1. Zr5Si3 on AlAs(110): ML-DFT-r2SCAN interface energy E_int 0.7 J m-2
2. Sc3In on H-terminated diamond(001): ML-DFT-r2SCAN interface energy E_int 1.4 J m-2
3. HfMo₂/InP (100) metal-semiconductor junction: ML-DFT-r2SCAN interface energy E_int -0.1 J m-2
4. PdCu₂/AlN (0001) metal-semiconductor junction: ML-DFT-r2SCAN interface energy E_int 2.0 J m-2
5. YNi₃/Ge (110) metal-semiconductor junction: ML-DFT-r2SCAN interface energy E_int -0.3 J m-2
6. Ni₂In₃/AlGaSb₂ (110) metal-semiconductor junction: ML-DFT-r2SCAN interface energy E_int 0.7 J m-2
7. NbCrN/SiGe (110) metal-semiconductor junction: ML-DFT-r2SCAN interface energy E_int 0.6 J m-2
8. YNi₃/GaAs (110) metal-semiconductor junction: ML-DFT-r2SCAN interface energy E_int -0.2 J m-2
9. ZrPt3 on ZnO(000-1): ML-DFT-r2SCAN interface energy E_int 0.4 J m-2
10. Nb₃In/In₂AsP (110) metal-semiconductor junction: ML-DFT-r2SCAN interface energy E_int 0.3 J m-2
11. YSe on GaN(000-1): ML-DFT-r2SCAN interface energy E_int 0.6 J m-2
12. NiAs₂/ZnO (0001̄) metal-semiconductor junction: ML-DFT-r2SCAN interface energy E_int 1.5 J m-2
13. Pd2As on 6H-SiC(000-1): ML-DFT-r2SCAN interface energy E_int 1.0 J m-2
14. K/F-terminated diamond (100) metal-semiconductor junction: ML-DFT-r2SCAN interface energy E_int -3.6 J m-2
15. Nb₃Ga/GaAs (100) metal-semiconductor junction: ML-DFT-r2SCAN interface energy E_int 0.5 J m-2
16. NbSn2 on AlGaN2(000-1): ML-DFT-r2SCAN interface energy E_int 1.6 J m-2
17. Sc₃Si₅/AlGaAs₂ (001) metal-semiconductor junction: ML-DFT-r2SCAN interface energy E_int 0.2 J m-2
18. Hf₂Pd/c-BN (001) metal-semiconductor junction: ML-DFT-r2SCAN interface energy E_int 2.3 J m-2
19. V₃Sn/AlGaSb₂ (110) metal-semiconductor junction: ML-DFT-r2SCAN interface energy E_int 0.9 J m-2
20. ZrB₁₂/GaSb (100) metal-semiconductor junction: ML-DFT-r2SCAN interface energy E_int 1.4 J m-2
21. Ni₂B/InP (100) metal-semiconductor junction: ML-DFT-r2SCAN interface energy E_int 1.0 J m-2
22. V3Sn on AlN(0001): ML-DFT-r2SCAN interface energy E_int 2.2 J m-2
23. Hf₂Ni/O-terminated diamond (111) metal-semiconductor junction: ML-DFT-r2SCAN interface energy E_int -6.7 J m-2
24. CaSi on Ga2AsSb(110): ML-DFT-r2SCAN interface energy E_int -0.3 J m-2